Output of a DFT surrogate for materials that may not exist.

According to ML-r2SCAN, HfGa2Se2S2 [P1] (at 300 K) has a κ_lat without phonon-isotope scattering of 8.2 W/(m K). At the ML-r2SCAN+rVV10 level, CsCuTiSeS₂ [P2₁, monoclinic] (T = 300 K) shows a κ_lat without phonon-isotope scattering of 0.97 W/(m K). According to ML-r2SCAN, HgSiO₃ [R3̄, rhombohedral] has an average lattice thermal conductivity κ_L at room temperature without isotope scattering (Boltzmann transport equation, r2SCAN) of 6.7 W/(m K). At the ML-r2SCAN+D3 level, Ag₇PSe₆ [C2, monoclinic] (temperature: 300) shows an average lattice thermal conductivity κ_L at room temperature without isotope scattering (Boltzmann transport equation, r2SCAN) of 0.277 W/(m K). According to ML-r2SCAN+rVV10, ZnAuPS₄ [I4̄, tetragonal] (T = 300 K) has a κ_lat without phonon-isotope scattering of 0.84 W/(m K). At the ML-r2SCAN level, Cs₂Rb₂Re₂O₉ [C2, monoclinic] shows an average lattice thermal conductivity κ_L at room temperature without isotope scattering (Boltzmann transport equation, r2SCAN) of 0.44 W/(m K). At the ML-r2SCAN level, CaMgTa2As2Ru2O16 [P2/m] (at 300 K) shows a κ_lat without phonon-isotope scattering of 5.5 W/(m K). At the ML-r2SCAN level, NdOF [C2/m, monoclinic] (T = 300 K) shows a κ_lat without phonon-isotope scattering of 6.2 W/(m K).